Surrogate-model predictions

HfB₁₂(100) on top of hexagonal Co(0001); surrogate r²SCAN+rVV10; work of separation 4.8 J/m²
perovskite CaSnO₃(001) on top of hexagonal GaN(112̄0); surrogate r²SCAN+rVV10; work of separation 1.6 J/m²
P63/mmc Ti2InN(0001) on P-43m Cu3TaSe4(110); surrogate r²SCAN+rVV10 (remark: this method failed a lab check: work of separation); work of separation 2 J/m²
C2/c Nb2O5(111) on Pnma SrCaSn(100); surrogate r²SCAN+rVV10; work of separation 1.4 J/m²
NaScO₂(101̄4) on top of cubic GeTe(110); surrogate r²SCAN+rVV10; work of separation 0.4 J/m²
Sr₃V₂O₈(011̄2) on top of La₂Hf₂O₇(110); surrogate r²SCAN+rVV10; work of separation 1 J/m²
FeAl₃Si₂(100) on top of AlSb(100); surrogate r²SCAN+rVV10 (remark: this method failed a lab check: work of separation); work of separation 1.4 J/m²
TaS₂(0001) on top of Pt₂Ge(101̄0); surrogate r²SCAN+rVV10; work of separation 1.3 J/m²
FeSe₂(101) on top of cubic ZnS(100); surrogate r²SCAN+rVV10; work of separation 0.4 J/m²
P4/mmm Ba2Nb5O9(001) on P63/mmc Os(10-10); surrogate r²SCAN+rVV10; work of separation 2.6 J/m²
Fe₃O₄(100) on top of PbS(110); surrogate r²SCAN+rVV10 (remark: this method failed a lab check: work of separation); work of separation 0.8 J/m²
Ti₅Te₄(110) on top of CrO₂(100); surrogate r²SCAN+rVV10; work of separation 1.8 J/m²
Fm-3m PbSe(100) on Pnnm In4Se3(010); surrogate r²SCAN+rVV10; work of separation 0.2 J/m²
ScSb(100) on top of LiF(100); surrogate r²SCAN+rVV10 (remark: this method failed a lab check: work of separation); work of separation 0.4 J/m²
PtGe₂(110) on top of TiSi(110); surrogate r²SCAN+rVV10; work of separation 2.1 J/m²
Cmcm CaAg(010) on I41md NbAs(001); surrogate r²SCAN+rVV10; work of separation 2 J/m²